Rough figures, taken from calculations and perturbed at random

* HfO2 (Pca21), C on O's site next to a vacancy of O: approximate HSE06 transition level ε(0/-2) measured from the VBM 4.19 eV